Learned estimates of DFT results for known or invented materials

formula & space group & system & method & ionisation energy [eV] \\
\hline
Li$_{4}$WS$_{5}$ & P$\bar{1}$, No. 2 & (001) slab & ML-DFT (r2SCAN) & 5.54 \\